# Machine-learning estimates for real and hypothetical materials (not first-principles results)

ML-r²SCAN+rVV10 run on 1L GeSe/Ir(111) interface finished: unrelaxed work of separation W_sep = 2.1 J/m^2
ML-r2SCAN run on SrDyO2(O2) [P21], (100) surface (remark: 4f levels left out) finished: E_vac − E_VBM = 4.7 eV
ML-HSE06 with spin-orbit coupling run on Li₃FeWO₆ [Pnna] finished: estimated energy gap = 3.5 eV
ML-r²SCAN+rVV10 run on Mg₃Zn₃CdHg₂S₉ [Pnma], temperature: 300 finished: isotopically pure average lattice thermal conductivity at 300 K (r2SCAN, BTE) = 1.8 W m⁻¹ K⁻¹